Estimated by a model fitted to DFT

| Compound | Method | Remark | Work per unit area to separate the interface into two free surfaces [J m⁻²] |
|---|---|---|---|
| Cmcm ZrSi2(010)/I-42d CuBSe2(110) | ML-estimated r²SCAN+rVV10 | this method failed a lab check: work of separation | 1.6 |
| Pm-3m NiAl(110)/P6_3/mcm Sc5Si3(0001) | ML-estimated r²SCAN+rVV10 | - | 2.5 |